# Neural-network predictions (not first-principles results)

When the Cu₂ZnGaTe₄(110) surface (No. 123) is calculated with ML-r²SCAN+rVV10, the E_surf is 0.4 J/m².
We ran ML-r2SCAN on the CsBi(CO₃)₂(011) surface (No. 2) and found that its E_surf is 0.2 J/m².